Rb2Y4Cu4S9 (C2/m) / ML-optB86b-vdW / formation energy from the elements: -1.53 eV per atom
orthorhombic ordered Mg$_{0.5}$Zn$_{0.5}$Se (No. 62) / ML-HSE06+D3 / formation energy from the elements: -1.07 eV per atom
tetragonal Tl$_{4}$Sr$_{8}$PdNb$_{10}$WO$_{40}$ (No. 83) / ML-r2SCANh / formation energy from the elements: -2.79 eV per atom
triclinic Ti$_{2}$TaZnC (No. 2) / ML-r2SCAN / formation energy from the elements: -0.49 eV per atom